Predictions of a model fitted to DFT for known or invented materials (not simulated directly)

With ML-DFT-HSE06, we obtain for Sr2LaSbS5(20-25) (R-3m) (from the bulk band edges) a VBM depth below vacuum of 4.65 eV.